Learned estimates of DFT results:

Calculations on Sr2(CN2)Cl2 [C2/m] with ML-r²SCAN yield a low-frequency dielectric constant of 6.7.
Calculations on Ni(BF4)F [P-1] with ML-PBEsol+U yield a low-frequency dielectric constant of 4.23.
With ML-r2SCAN and r2SCAN+rVV10, we obtain for AgBiSeS [Cc] a low-frequency dielectric constant of 44.4.
Calculations on LuNiO2 [P2_1/m] with ML-r2SCAN0 yield a low-frequency dielectric constant of 11.2.
With ML-r2SCAN and r2SCAN+rVV10, we obtain for Rb2PdI2Cl4 [I4/mmm] a low-frequency dielectric constant of 21.6.
Calculations on SrZn3Sn12O16 [R32] with ML-r²SCAN yield a low-frequency dielectric constant of 13.4.
With ML-r2SCAN+U and PBEsol+U, we obtain for Cu2SnO2 [C2/c] a low-frequency dielectric constant of 13.9.
With ML-r2SCAN+U and HSE06, we obtain for Sr6YMn(BO3)6 [P-1] a low-frequency dielectric constant of 10.3.